However they are worded, all statements below give machine-learned estimates of the named method's results, not calculations or measurements. Some random noise has been added.

For an extra Pt atom between lattice sites in the first coordination shell of Pt on the Ti sublattice in rutile TiO2 (remark: all defects neutral), ML-estimated HSE06 gives the defect-pair binding energy as 2.29 eV.
Turning to the Y5Si3/Ge(001) interface with Zr at an interstitial site (remark: an idealized interface), the ML-estimated r2SCAN interface segregation energy (referenced to the dopant inside the semiconductor, negative if the best interface site attracts it) amounts to about -2.91 eV.
The ML-estimated HSE06 functional places the binding energy (neutral pair relative to its separate neutral parts, positive if bound) for Al on a host lattice site in the first coordination shell of Ba occupying one Ge site in germanium at about 1.1 eV.
For the In-on-Si substitution at the interface of CaAl2 on Si(111) (remark: an idealized interface), ML-estimated r2SCAN gives the segregation energy (negative when the best interface site is more stable than a site inside the semiconductor) as -1.90 eV.
The predicted relaxed separation work for an interface holding 0.50 ML of N between Ir(111) and K2NiF4-type Sr2TiO4(001) (remark: this method failed a lab check: a work of adhesion's change between two substrates), using ML-estimated r2SCAN+rVV10, is 1.0 J/m².
If ML-estimated r2SCAN is used for the interface between Cd(0001) and LiTaO3(11-20) (lithium niobate structure) containing H at a coverage of 1/3 ML (remark: not checked against measurements), the resulting relaxed adhesion energy (work per area to split the interface, minimized over which surface keeps the impurity) is about 0.07 J/m².
With the ML-estimated HSE06 functional, the incremental binding energy (separate cluster and interstitial minus the combined complex, all neutral) for a vacancy decorated with four Be on adjacent substitutional sites in Ge (Fd-3m) after capturing Mn at an interstitial site works out to about 2.2 eV.
The ML-estimated HSE06 data give the binding energy for a pair of adjacent defects in TiO2 (I41/amd) comprising As occupying one O site and substitutional As on the O site (remark: all defects neutral) as about 2.0 eV.
The ML-estimated r2SCAN+rVV10 prediction for the separation energy per unit area (after relaxation, impurity kept on the side that minimizes the energy) of the interface between Co(0001) and CeO2(111) (fluorite structure) containing N at 3/4 monolayer coverage (remark: this method failed a lab check: a work of adhesion's change between two substrates) is 0.7 J/m2.
ML-estimated HSE06 | one S atom in an interstitial position with Al at an interstitial site as its nearest neighbour in germanium (remark: all defects neutral) | binding energy | 1.1 eV
Turning to substitutional Pd and a vacancy in adjacent positions in the Ge (Fd-3m) lattice, the ML-estimated HSE06 defect-pair binding energy (all species neutral, positive for attraction) amounts to 1.85 eV.
The neutral-pair binding energy (positive when the pair is more stable than its separate neutral parts) for CdTe (F-43m) containing O substituting for Te and interstitial Cl as nearest neighbours, according to ML-estimated HSE06, is 0.93 eV.
